Machine-learning estimates, not calculations

Crystal, Theory, Remark, Work of separation [J/m²]
film of CuPd (110) on VB (111), ML-predicted r²SCAN+rVV10, "this method has passed no lab check, and failed one on pairs that react", 4.07
Au (100)/YRh2 (100) junction, ML-predicted r²SCAN+rVV10, -, 3.6
LiPb (11-20)/Zn2PN3 (100) junction, ML-predicted r²SCAN+rVV10, this method failed a lab check: work of separation, 0.96
P213 CoSi(100) on Fd-3m LaPt2(100), ML-predicted r²SCAN+rVV10, -, 2.81
TiSe2 (0001)/Bi2Ru2O7 (100) junction, ML-predicted r²SCAN+rVV10, -, 0.61
AuSn (10-10)/Cu3Sn (001) junction, ML-predicted r²SCAN+rVV10, -, 1.87
Cu6Sn5 (100)/ZnSe (110) junction, ML-predicted r²SCAN+rVV10, this method failed a lab check: work of separation, 0.67
R-3m Ti5Al2C3(0001) on P4/mbm Hf3Ge2(111), ML-predicted r²SCAN+rVV10, -, 3.46
ZrB2 (10-11)/Hf5Si3 (10-10) junction, ML-predicted r²SCAN+rVV10, -, 4.15
C2/m TiO(201) on Pnma LaInO3(100), ML-predicted r²SCAN+rVV10, this method failed a lab check: work of separation, 2.51
Cr (110)/SrBiO3 (010) junction, ML-predicted r²SCAN+rVV10, this method failed a lab check: work of separation, 4.05
film of Al (001) on MgO (110), ML-predicted r²SCAN+rVV10, this method failed a lab check: a work of adhesion's change between two substrates, 1.68
CuZn(110) on Pd2Si(11−21) (Fe2P structure), ML-predicted r²SCAN+rVV10, "this method has passed no lab check, and failed one on pairs that react", 2.69
film of Bi (0001) on W2C (111), ML-predicted r²SCAN+rVV10, "this method has passed no lab check, and failed one on pairs that react", 1.92
WSi2 (101)/KCl (110) junction, ML-predicted r²SCAN+rVV10, this method failed a lab check: work of separation, 0.37
TiSi2 (010) (Cmcm)/Ca3VN3 (100) junction, ML-predicted r²SCAN+rVV10, this method failed a lab check: work of separation, 1.7